{"formula": "trigonal Hf4Ir2Sc3", "sg": "P-3m1", "xc": "ML-DFT-r2SCAN", "interband contribution to ε2 at 2 eV": 18.2}
{"formula": "tetragonal Zr4PdAl", "sg": "I422", "xc": "ML-DFT-r2SCAN", "interband contribution to ε2 at 2 eV": 18.4}
{"formula": "monoclinic ScMgNiZr", "sg": "Pm", "xc": "ML-DFT-r2SCAN", "interband contribution to ε2 at 2 eV": 19.3}
{"formula": "trigonal CaLaScFe4Ni4", "sg": "P-3m1", "xc": "ML-DFT-r2SCAN", "interband contribution to ε2 at 2 eV": 19.6}